Estimates, from a fitted model

# ML-estimated thermal conductivity [W/(m K)]; ML-estimated formation enthalpy per atom [eV per atom]; ML-estimated melting temperature T_m [K]; ML-estimated Debye characteristic temperature [kelvins]
Zr3Cs3Sb4 1.7, -0.73, 1427, 150
Mn8Zn6Si17 9, -0.24, 1231, 560
RbY0.9Lu0.1F4 2.0, -4.0, 1204, 290
AuSn3 28, -0.11, 584, 160
CaSeAuO 2.6, -1.5, 1227, 180
ZrZnP 14, -1.0, 1687, 410
Li3Mg2Ga3S8 4.2, -1.3, 1277, 350
CsNa5Te3 1.2, -1.1, 1113, 180
Ge3La4Nd 1.5, -0.8, 1763, 220
FeBiSO (P4/nmm) 2.1, -0.8, 1222, 230
KDyTe2 1.9, -1.6, 1588, 190
N6H2ICl3 (P2_1/c) 1.3, 0.17, 288, 160
LiCdAs 4.4, -0.55, 1211, 300
Sr0.9988Ba0.0013H0.5F1.5 3.0, -3.3, 1449, 360
Nd3Al5O12 8, -3.6, 2121, 630
Al0.85Ga0.15N 24, -1.5, 2453, 860
CaH4SeO6 1.4, -1.5, 712, 360
Cu12Bi4C13 15, 0.47, 1034, 260
Na2SrSnO4 3.8, -2.3, 1830, 440
F9GaK6 1.9, -3.1, 1040, 320
RbLaTi2O6 2.1, -3.3, 1880, 480
Na2AlF5 3.5, -3.5, 1074, 440
MnTaSe3 2.8, -0.9, 1494, 190
K3Fe2Sn4 1.5, -0.18, 921, 190